Hi all, just a reminder that the ML-estimated C_11 of CaHgF3 is 109 GPa.